According to ML-r2SCAN, tetragonal LaCu4As2 (P42/mnm) has a reflectivity at 633 nm of 50 %.
At the ML-r2SCAN+rVV10 level, the Sn-terminated CaSnO3(010) (orthorhombic perovskite type)–Ta(110) interface shows an interface distance d_int of 1.4 angstrom.
According to ML-r2SCAN, orthorhombic YZnRh (Imma) has a C11 of 183 GPa.
At the ML-r2SCAN+rVV10 level, CuAsTeSe (P3m1) shows a modulus of elasticity in tension of 47 GPa.
According to ML-r2SCAN+rVV10 shifted to the HSE06 gap, triclinic C12H12AgN3S5 (P-1) has a direct contribution to the absorption coefficient at 589 nm of 0 per μm.
At the ML-r2SCAN with spin–orbit coupling level, Ba5O4S (Pbcn) shows a valence-band spin splitting of 0.0 meV.
According to ML-r2SCAN+rVV10, tetragonal BaCa2MgO (P4/mmm) has a crystal binding energy relative to isolated atoms of 3.5 eV per atom.
According to ML-r2SCAN+rVV10, monoclinic Cd3Al2Sb3 (C2/m) has a maximum phonon gap width Δω_max of 59 cm^-1.
According to ML-r2SCAN+U shifted to the HSE06 gap, cubic Tl2KCrH6 (Fm-3m) has a refractive index n (λ → ∞) of 2.3.
According to ML-r2SCAN shifted to the HSE06 gap, Ca2Mg7Al3P9 (P63) has a refractive index along the c axis at 589 nm of 3.0.
At the ML-r2SCAN level, tetragonal Y5NiAu4 (P4/mmm) shows an absorption cross section per particle volume (C_abs/V) for a small sphere immersed in water, 700 to 1350 nm of 7.1 μm²/μm³.
According to ML-r2SCAN+rVV10, HfBr2 (Pmn21) has a shear sound velocity of 1.6 km/s.